Estimates, from a fitted model

Columns: ML-estimated incompressibility [gigapascals]; ML-estimated thermal conductivity [W m⁻¹ K⁻¹]; ML-estimated Debye temperature [K]; ML-estimated melting point [kelvin]
Re0.3Co0.7: 270 26.8 456 1800
Ba3S4: 40 1.02 216 1500
NaIn4O8: 150 5.5 402 1800
SrMn2O5: 120 3.51 467 1700
DyRhAl: 110 16.0 250 1600
Na3PdF5: 44 2.49 351 950
SeSm2Te2: 50 1.22 204 1700
Au0.25Fe0.75: 130 22.6 269 1400
La6Zn4Pd13: 100 16.3 222 1300
Te2Pd0.86Au0.14: 62 14.2 207 990
HoTe4: 39 17.4 166 1300
La0.73Y0.27H3: 70 3.36 420 1300
Zr2Tl3N2F5: 51 1.41 232 1000
SrAlBrF4: 53 1.63 341 1000
Ba2Zn2S2OF2: 67 1.60 286 1400
Ag3PbCl7: 27 0.334 134 600
TiC0.728N0.182: 250 39.6 911 3200
Ca0.05Sn0.95MoO4: 180 6.2 517 1600
RbPb2I5: 12 0.334 102 710
PrB12: 210 72 990 2400
CaV2: 74 15.9 286 1300
Ho3GaCoCl2O12: 90 1.62 346 1200
InAg: 68 68 175 670
Pt6O: 270 24.4 222 1600
Ta6Ge4O19: 140 2.56 401 1600
NbFeS4: 53 5.1 310 1400
tetragonal Ba0.02Sr0.98O (P4/nmm): 90 5.7 416 2600
Zr0.9Ce0.1O2: 160 4.71 523 2300
Hf0.9Zr0.1B2: 250 106 726 3500
Zn1.8Mg0.2GaTaN4: 160 8.0 449 1800
K2SeO3: 25 1.44 257 940
SnAl2S5: 46 1.93 331 1200